Machine-learning estimates, not calculations

The Be–Na complex (Be_Al–Naᵢ) in alpha-alumina (R3̄c) was studied in estimated HSE06, where its binding energy (positive if they attract) (Be_Al(0) + Na_i(+1) → Be_Al–Na_i(+1)) equals 0.6 eV.

Within ML-HSE06, the Al–vacancy complex (AlHf–VHf) in monoclinic hafnium oxide (P2₁/c) is found to have a binding energy (positive if they attract) (between neutral defects) of 1.17 eV.